Values estimated by a neural network for materials that may not exist

Calculations on BaPd2CuSi [I4mm] with ML-r2SCAN yield a plasma energy of 4.39 eV.
With ML-r2SCAN+rVV10, we obtain for amorphous Ge43Si23S34 (remark: a learned potential made the glass) a gravimetric density of 3.44 g/cc.
With ML-r2SCAN with HSE06 band edges, we obtain for BaSi6 on Si(001), with segregated C (remark: this method failed a lab check) an Ec − EF at the interface of 0.60 eV.
Calculations on Ca(GaF4)2 [I41/acd, No. 142] with ML-r2SCAN yield a predicted band-gap energy of 6.57 eV.
With ML-r2SCAN, we obtain for Mg3Cu3Ga8 intermetallic [Immm, No. 71] a modulus of rigidity (G) of 37.3 GPa.
With ML-r2SCAN, we obtain for TiZn3/c-BN(001) an interface energy E_int of 3.12 J/m2.
With ML-DD-RSH-CAM, we obtain for the As vacancy in BeSnAsP [I212121, No. 24] (remark: further charges may be stable) a (+/0) defect level above the top of the valence band of 0.56 eV.
Calculations on the (10-1) surface of Y2Zr3Si4 [P21/c] with ML-r2SCAN+rVV10 yield a surface energy σ of 1.97 J/m2.
With an ML model of a dielectric-dependent hybrid + spin-orbit coupling, we obtain for the NaSbO3/BaTiO3 heterojunction, strained to Ba0.5Sr0.5TiO3 (001) (remark: this method failed a lab check) a valence band discontinuity ΔEv (positive if higher in NaSbO3) of -0.97 eV.
With ML-PBEsol, we obtain for the Ca3Ta14B4C18(10-14) surface [R3, No. 146] an electron work function of 3.55 eV.
Calculations on a single gallium impurity atom in Al with ML-r2SCAN yield a heat of solution ΔH_sol from the pure element of 0.30 eV.
With ML-HSE06, we obtain for cesium manganese zirconium fluoride (CsMnZrF7) [Cmcm, No. 63] an electronic contribution to the dielectric constant of 2.25.